Learned estimates of DFT results for known or invented materials (not first-principles results):

Sb(0001) on LaInO3(100) (orthorhombic perovskite structure) by ML-r2SCAN+rVV10 with HSE06 band edges → Schottky barrier Φ$_{n}$ 1.46 eV
Re (0001) on top of SnO (001) by ML-r2SCAN+rVV10 with HSE06 band edges → Schottky barrier Φ$_{n}$ -0.17 eV
Pb (001) on top of Ca-terminated CaSnO$_{3}$ (010) by ML-r2SCAN+rVV10 with HSE06 band edges → Schottky barrier Φ$_{n}$ 0.77 eV
Bi (0001) on top of corundum-type In$_{2}$O$_{3}$ (01$\bar{1}$2) by ML-r2SCAN+rVV10 with HSE06 band edges → Schottky barrier Φ$_{n}$ 0.05 eV
Cu$_{3}$Au (111) on top of α-cristobalite-type SiO$_{2}$ (111) by ML-r2SCAN+rVV10 with HSE06 band edges → Schottky barrier Φ$_{n}$ 4.91 eV
Pb (111) on top of BaF$_{2}$ (111) by ML-r2SCAN+rVV10 with HSE06 band edges → Schottky barrier Φ$_{n}$ 3.37 eV
TiN (001) on top of SrSnO$_{3}$ (001) by ML-r2SCAN+rVV10 with HSE06 band edges → Schottky barrier Φ$_{n}$ -0.15 eV
Fe (110) on top of KMgF$_{3}$ (110) by ML-r2SCAN+rVV10 with HSE06 band edges → Schottky barrier Φ$_{n}$ 3.24 eV
Rh(111) on LiGaO2(010) (β-NaFeO2 structure) by ML-r2SCAN+rVV10 with HSE06 band edges → Schottky barrier Φ$_{n}$ 1.89 eV
Mo (110) on top of LaInO$_{3}$ (010) by ML-r2SCAN+rVV10 with HSE06 band edges → Schottky barrier Φ$_{n}$ 1.09 eV
Y (0001) on top of LiF (001) by ML-r2SCAN+rVV10 with HSE06 band edges → Schottky barrier Φ$_{n}$ 4.21 eV
Os (0001) on top of SrF$_{2}$ (110) by ML-r2SCAN+rVV10 with HSE06 band edges → Schottky barrier Φ$_{n}$ 4.16 eV